Approximate values: calculated results with some random noise added.

Applied to Ti substituting for Zr adjacent to Ga substituting for Zr (Ti_Zr–Ga_Zr) in monoclinic zirconia (P2_1/c, #14), approximate r²SCAN gives the (0/−) acceptor level above the valence band as 0.28 eV.
In the case of an amorphous Ti0.50Si0.50 contact on Si (sample 3) with Sb in place of the Si atom at site 4 in the film (adjacent to 7 Ti and 3 Si), the segregation energy relative to the bulk from approximate r2SCAN (VASP, relaxed, k points: 4, spin orbit: False) is 0.7 eV.
[approximate r2SCAN+rVV10 with HSE06 band edges] The valence band offset of the film with respect to the substrate for P42/mnm SnO2(100) on Pnma Sb2Se3(100) is -2.5 eV.
Here the partition energy ΔE_part (in Ge relative to in Si) for the Cu interstitial at the interface between Ge and the Si(001) substrate (at a coverage of 1.69 × 10¹⁴ atoms cm⁻²) (remark: another sort of site lies lower) is given by approximate r²SCAN as about 0.5 eV.
The approximate r²SCAN result for the grain boundary segregation free energy of Os in W at 750 K is about -1.04 eV.
The approximate r²SCAN number for the binding energy for Cl_O⁺ + Cl_O⁺ → (Cl_O-Cl_O)²⁺ (energy released on pairing) of Cl substituting for O adjacent to Cl substituting for O (Cl_O–Cl_O) in zinc oxide is -0.48 eV.
Method: approximate r2SCAN with HSE06 band edges; property: p-type SBH; structure: Mo3Os on InAlAs2(110) (remark: this method failed its lab check); value: 0.7 eV.
Property: conduction band offset of the insulator with respect to the semiconductor; system: a GaN channel with an amorphous SnxSi1−xO2 (x = 0.7) dielectric (remark: a learned potential made the glass; this method failed a lab check: barrier for electrons); approximate r2SCAN with hybrid band edges value: about -0.5 eV.
Q: What is the approximate HSE (+/0) donor level below the conduction band for Ge substituting for Al adjacent to C substituting for Al (Ge_Al–C_Al) in sapphire (alumina)? A: about 3.39 eV.
In the approximate HSE description of Mg substituting for Al adjacent to Mg substituting for Al (Mg_Al–Mg_Al) in rhombohedral lanthanum aluminate (remark: the host may rearrange around Mg_Al–Mg_Al(0)), the binding energy for neutral pair from neutral constituents (energy released on pairing) is about 0.27 eV.
The approximate r²SCAN result for the impurity segregation energy (interface minus bulk In0.25Ga0.75As) of the In0.25Ga0.75As/GaAs(001) heterojunction with an interfacial F interstitial (at a coverage of 1.56 × 10¹⁴ atoms cm⁻²) is 0.00 eV.
Turning to F diffusing interstitially in cadmium telluride (q = -1), the approximate HSE three-dimensional migration energy amounts to about 1.17 eV.
Going by approximate HSE, the three-dimensional migration energy for N diffusing interstitially in cuprous oxide (Pn-3m, #224, cuprite, q = -1) (remark: At the lowest form the closed shell isn't the lowest electronic state; In HSE06 the form with 2 unpaired electrons is 0.26 eV lower, and its own barrier is 1.32 eV) should be about 1.19 eV.
The approximate r²SCAN prediction for the grain boundary segregation free energy of Pd dissolved in Cu at 550 K is about -0.23 eV.
Note that the approximate r2SCAN with hybrid band edges conduction band offset of the insulator with respect to the semiconductor for a Si channel with an amorphous Ca2Ga2O5 dielectric (remark: a learned potential made the glass; this method failed its lab check) is 0.41 eV.
Approximate HSE puts the binding energy for neutral pair from neutral constituents (energy released on pairing) for Zn substituting for Ga adjacent to Be substituting for Ga (Zn_Ga–Be_Ga) in beta-gallium oxide at about 0.2 eV.
For the energy relative to the main interface site (Ga site, third atomic layer of GaN) of a substitutional Ge impurity (Al or Ga site) at the Al0.25Ga0.75N/GaN(0001) interface (at a coverage of 2.85 × 10¹⁴ atoms cm⁻²), approximate HSE yields 0.0 eV.
Going by approximate r2SCAN with HSE06 band edges, the p-type SBH for Yb/InAs(110) (remark: this method failed a lab check: a barrier's change between two contacts on one III–V crystal; this method failed a lab check: a barrier's change between two nitrides or other such compounds on Si or Ge) should be 1.06 eV.
